# Output of a DFT surrogate for materials that may not exist (not simulated directly)

| compound | space group | case | method | remark | result |
|---|---|---|---|---|---|
| amorphous Al51Si31Hf18 oxide | - | - | ML-r2SCAN+rVV10 | a learned potential made the glass | Young's modulus 116 GPa |
| Im-3m W(110) on Fd-3m C(100) | - | - | ML-r2SCAN+rVV10 with HSE06 band edges | this method failed a lab check | electron barrier 4.14 eV |
| (HfO$_{2}$)$_{0.98}$(Y$_{2}$O$_{3}$)$_{0.02}$ glass | - | - | ML-r2SCAN+rVV10 | a learned potential made the glass | density 9.37 g/cm³ |
| La2 Pd6 Si1 | Immm, no. 71 | - | ML-r2SCAN meta-GGA | - | shear modulus 31.8 GPa |
| CsNiNpSe3 | P21/m | - | ML-r2SCAN+rVV10 | - | plasma frequency 1.14 eV |
| (Ta$_{2}$O$_{5}$)$_{0.307}$(ZnO)$_{0.379}$(SrO)$_{0.17}$(ZrO$_{2}$)$_{0.144}$ glass | - | - | ML-r2SCAN+rVV10 | a learned potential made the glass | Young's modulus 93 GPa |
| Cu | Fm-3m | dilute Mn solute | ML-r2SCAN meta-GGA | - | heat of solution from its element 0.16 eV |
| amorphous ScO$_{1.29}$N$_{0.14}$/Si gate stack | - | - | ML-r2SCAN with hybrid band edges | a learned potential made the glass; this method failed a lab check | electron barrier 1.43 eV |
| In0.125Ga0.875As/In0.1875Ga0.8125As0.125Sb0.875 on GaSb(001) | - | - | ML-HSE06+SOC | this method failed a lab check | electron barrier from the first layer into the second 0.57 eV |
| junction between In$_{0.3125}$Ga$_{0.6875}$As$_{0.75}$Sb$_{0.25}$ and InAsP (18.75% P), (110) orientation, at the in-plane lattice constant of InP | - | - | ML-HSE06+SOC | this method failed a lab check | electron barrier from the first layer into the second -0.16 eV |
| In0.375Ga0.625As/In0.75Al0.25As0.6875P0.3125 on GaSb(001) | - | - | ML-HSE06+SOC | this method failed a lab check | hole barrier from the first layer into the second 0.32 eV |
| Ba1 O20 P4 Tl6 | P-1, no. 2 | - | ML-HSE06 hybrid DFT | without LO-TO splitting | top optical phonon 1091 cm-1 |